Predictions of a model fitted to DFT (not first-principles results).

We ran ML-r²SCAN on Au3Hf on amorphous SiO2 (remark: a learned potential made the glass; this method failed a lab check) and found that its Φ$_m$,eff is 4.3 eV. We ran ML-r²SCAN on K2Mg2Ge2O7 (P-31m) and found that its formation energy is -2.3 eV per atom.